CuMgGe₃N₅(0 1 0) [No. 9], from the bulk band edges by ML-DFT (r2SCAN) => ionization potential 4.66 eV
Li₅WSbSe₈(1 3 0) [No. 5] by ML-DFT (r2SCAN) => surface energy 0.23 J/m²
CsBaNbS₄(0 0 1) [No. 11] by ML-DFT (r2SCAN) => ionization potential 4.77 eV
Na₇Li₂CrH₁₄O₁₈ [No. 1] by ML-r2SCANh (remark: without LO-TO splitting) => top optical phonon 3662 cm⁻¹
1T-TaS₂/1L WSi₂N₄ junction by ML-r2SCAN+rVV10 => unrelaxed work of separation 0.32 J/m²
Hf₃Rh₂Si₃(0 1 0) [No. 63] by ML-RPBE => adsorption energy of H by RPBE -0.34 eV
CaO (001)–Pd (001) interface by ML-r2SCAN+rVV10 with HSE06 band edges => electron barrier 3.09 eV
Sc₂SnS₅(0 1 0) [No. 44] by ML-DFT (PBEsol) => surface energy 0.31 J/m²